Predictions of a model fitted to DFT for possibly hypothetical materials:

amorphous BaO-SiO2-B2O3 (36.4 mol% SiO2 and 13.6 mol% B2O3, balance BaO) was studied in ML-r2SCAN+rVV10 (remark: a learned potential made the glass), where its Young's modulus equals 46.0 GPa. amorphous Si74Sr26 oxynitride with 52% N was studied in ML-r2SCAN+rVV10 (remark: a learned potential made the glass), where its Young's modulus equals 111 GPa. Within ML-r2SCAN+rVV10, amorphous P11Se6Te83 (remark: a learned potential made the glass) is found to have a Young's modulus of 19.2 GPa. amorphous Sb59B22Ba10Al9 oxide was studied in ML-r2SCAN+rVV10 (remark: a learned potential made the glass), where its Young's modulus equals 62 GPa. Within ML-r2SCAN+rVV10, amorphous H0.36C0.32Si0.32 (1.849 g/cm3) (remark: a learned potential made the glass) is found to have a Young's modulus of 92 GPa. amorphous Ge9Se57Si14Te20 was studied in ML-r2SCAN+rVV10 (remark: a learned potential made the glass), where its Young's modulus equals 13.8 GPa. Within ML-r2SCAN+rVV10, amorphous Sn70Zr30 oxide (remark: a learned potential made the glass) is found to have a Young's modulus of 130 GPa. Within ML-r2SCAN+rVV10, amorphous Si51Y26Co23 oxynitride with 40% N (remark: a learned potential made the glass) is found to have a Young's modulus of 123 GPa.